Neural-network predictions for real and hypothetical materials.

At the ML-r2SCAN level, SnCr$_{3}$Se$_{2}$ (1 1 0) (space group No. 15) shows a surface energy σ of 0.57 J m-2. At the ML-HSEsol level, SrTeO4 (space group P2/c) (remark: without LO-TO splitting) shows a highest phonon wavenumber at q = 0 (without LO–TO splitting) of 811 cm-1. At the ML-r2SCAN level, Ca3Zr on amorphous SiO2 (remark: a learned potential made the glass; this method failed a lab check) shows an effective workfunction Φ$_{eff}$ of 3.01 eV. At the ML-r²SCAN+rVV10 level, amorphous Ge28Nb46S26 (remark: a learned potential made the glass) shows a formation energy E$_{f}$ of -0.51 eV atom⁻¹.